Estimated by a model fitted to DFT

When Ti2AlN(0001) [P6_3/mmc] deposited on SrAgP(0001) [P6_3/mmc] is calculated with ML-predicted r2SCAN+rVV10 (remark: this method failed a lab check: work of separation), the work of separation is 2.93 J/m².
When Ni(111) on a NaCl(110) substrate is calculated with ML-predicted r2SCAN+rVV10 (remark: this method failed a lab check: a work of adhesion's change between two substrates), the work of separation is 0.68 J/m².
When Pm-3m YPd3(111) on P63/mmc MoSe2(0001) is calculated with ML-predicted r2SCAN+rVV10 (remark: this method failed a lab check: work of separation), the work of separation is 1.28 J/m².
When BeS(111)B [F-43m] deposited on ZrMo2O8(20-1) [C2/c] is calculated with ML-predicted r2SCAN+rVV10, the work of separation is 1.16 J/m².
We ran ML-predicted r2SCAN+rVV10 on ErSb(100) [Fm-3m] deposited on PbSe(100) [Fm-3m] (remark: this method failed a lab check: work of separation) and found that its work of separation is 1.09 J/m².
We ran ML-predicted r2SCAN+rVV10 on Ti(0001) on SiO2(0001) (quartz structure) (remark: this method failed a lab check: a work of adhesion's change between two substrates) and found that its work of separation is 0.44 J/m².
When Pm-3m VIr3(100) on P63/mmc Re(10-11) is calculated with ML-predicted r2SCAN+rVV10, the work of separation is 6.95 J/m².
We ran ML-predicted r2SCAN+rVV10 on ScNi2(110) [Fd-3m] deposited on Ir(111) [Fm-3m] and found that its work of separation is 4.93 J/m².